Rough figures, taken from calculations and perturbed at random.

Within the approximate r2SCAN approximation, the lowest energy found at a separation of 3.61 Å relative to the nearest-neighbor pair (charge state +1) for Y on Zr's site next to a vacancy of O in monoclinic ZrO2 (P21/c) takes the value about 0.2 eV.
Note on a nearest-neighbor Nb_Hf–Ca_Hf pair in monoclinic HfO2: metastable (-/0) level's depth below the conduction band minimum with approximate HSE06 is about 5.22 eV.
The approximate r2SCAN functional places the Em (3D) for S hopping between interstitial positions in 3C-SiC (F-43m, no. 216, charge state 0) (remark: r2SCAN's barrier changed by +0.32 eV from the smaller supercell to the larger, so it may not be converged in the cell's size) at 1.5 eV.
Going by approximate r2SCAN, the energy difference ΔE when replacing N in the fourth GaN atomic layer, measured from the main interface site for Bi in place of N at the interface of AlN on GaN(0001) (2.85×10¹⁴ per cm²) should be 0.0 eV.
In this work, the electron injection barrier for a Ba0.7Zr0.3O1.3 gate dielectric on GaN (remark: a learned potential made the glass; this method failed a lab check: barrier for electrons) at the approximate r²SCAN with hybrid band edges level is about 1.02 eV.
For a nearest-neighbor Vac_O–Mg_Hf pair in o-HfO2 (Pca2_1, no. 29), the approximate r2SCAN metastable (4-/3-) level relative to the valence band maximum is about 4.72 eV.
Density functional theory with approximate PBE0 puts the pairing energy for (Li_Ga-Li_i)^2+ formed from Li_Ga^+ + Li_i^+ (> 0 is attractive) for a nearest-neighbor Li_i–Li_Ga pair in β-Ga2O3 (remark: the host may rearrange around Li_Ga–Li_i(+2)) at 0.67 eV.
For a system consisting of Cl hopping between interstitial positions in diamond-cubic Ge (Fd-3m, no. 227, charge state +1), the approximate r2SCAN Em (3D) is 1.8 eV.
